Estimated by a model fitted to DFT

When the I-on-O substitution next to one Nb atom in place of a host Hf atom in monoclinic HfO2 is calculated with ML-HSE06 (remark: shallow levels aren't counted), the charge transition level (+8/+6) below the conduction band minimum is 5.56 eV.
When the Co_C-C_i pair in diamond is calculated with surrogate HSE06 (remark: shallow levels aren't counted), the CBM-referenced depth of ε(-1/-2) is 0.33 eV.
We ran surrogate HSE06 on the Bi_Si-Cr_i complex in diamond cubic Si (remark: shallow levels aren't counted) and found that its +2/+1 thermodynamic level below the CBM is 0.61 eV.